# Values estimated by a neural network for known or invented materials

ML-r2SCAN, quasi-harmonic to first order run on IrSi3P3 (No. 1) finished: average linear CTE at 300 K (r2SCAN) = 4.8 ppm/K
ML-r2SCAN, quasi-harmonic to first order run on HN3 (C2/m) finished: average linear CTE at 300 K (r2SCAN) = 36.4 ppm/K
ML-r2SCAN, quasi-harmonic to first order run on AuBe2 (No. 61) finished: average linear CTE at 300 K (r2SCAN) = 11.5 ppm/K
ML-r2SCAN, quasi-harmonic to first order run on Y2PtZn (Amm2) finished: average linear CTE at 300 K (r2SCAN) = 12.0 ppm/K
ML-r2SCAN, quasi-harmonic to first order run on Sc3Al5O12 (Ia-3d) finished: average linear CTE at 300 K (r2SCAN) = 8.1 ppm/K
ML-r2SCAN, quasi-harmonic to first order run on TiMoB2 (No. 38) finished: average linear CTE at 300 K (r2SCAN) = 5.1 ppm/K
ML-r2SCAN, quasi-harmonic to first order run on Ti2MoZn (No. 225) finished: average linear CTE at 300 K (r2SCAN) = 8.2 ppm/K
ML-r2SCAN, quasi-harmonic to first order run on Ba12Sn7Pd6Au4 (P-3m1) finished: average linear CTE at 300 K (r2SCAN) = 16.3 ppm/K
ML-DFT (r2SCAN) run on Ta4SiC2P (No. 187) finished: direction-averaged coefficient of linear thermal expansion (CLTE) at 300 K = 6.1 ppm/K
ML-r2SCAN, quasi-harmonic to first order run on Ca6SnO8 (No. 225) finished: average linear CTE at 300 K (r2SCAN) = 10.6 ppm/K
ML-DFT (r2SCAN) run on NbAl2ZnAsPd8 (No. 3) finished: direction-averaged coefficient of linear thermal expansion (CLTE) at 300 K = 11.8 ppm/K
ML-DFT (r2SCAN) run on YTa7Si5B14 (No. 69) finished: direction-averaged coefficient of linear thermal expansion (CLTE) at 300 K = 5.8 ppm/K
ML-DFT (r2SCAN) run on manganese monosilicide (No. 83) finished: direction-averaged coefficient of linear thermal expansion (CLTE) at 300 K = 10.5 ppm/K
ML-r2SCAN, quasi-harmonic to first order run on RhBO3 (No. 167) finished: average linear CTE at 300 K (r2SCAN) = 4.3 ppm/K
ML-DFT (r2SCAN) run on sodium metasilicate (No. 9) finished: direction-averaged coefficient of linear thermal expansion (CLTE) at 300 K = 16.5 ppm/K
ML-DFT (r2SCAN) run on NiFe2S4 (Fd-3m) finished: direction-averaged coefficient of linear thermal expansion (CLTE) at 300 K = 10.5 ppm/K
ML-r2SCAN, quasi-harmonic to first order run on Cu2InY3 (No. 9) finished: average linear CTE at 300 K (r2SCAN) = 13.0 ppm/K
ML-r2SCAN, quasi-harmonic to first order run on MgSnAs2 (No. 122) finished: average linear CTE at 300 K (r2SCAN) = 5.1 ppm/K
ML-r2SCAN, quasi-harmonic to first order run on SrZr5Ni12B9 (No. 191) finished: average linear CTE at 300 K (r2SCAN) = 8.7 ppm/K
ML-r2SCAN, quasi-harmonic to first order run on Y7ZrU4N16 (No. 6) finished: average linear CTE at 300 K (r2SCAN) = 7.3 ppm/K
ML-r2SCAN, quasi-harmonic to first order run on PaSi3SN5 (No. 139) finished: average linear CTE at 300 K (r2SCAN) = 2.7 ppm/K
ML-DFT (r2SCAN) run on platinum dioxide (No. 136) finished: direction-averaged coefficient of linear thermal expansion (CLTE) at 300 K = 3.5 ppm/K
ML-r2SCAN+rVV10, quasi-harmonic to first order run on K3Li (No. 225) finished: average linear CTE at 300 K (r2SCAN) = 35.7 ppm/K
ML-DFT (r2SCAN) run on La3AlGa2P6 (No. 115) finished: direction-averaged coefficient of linear thermal expansion (CLTE) at 300 K = 10.5 ppm/K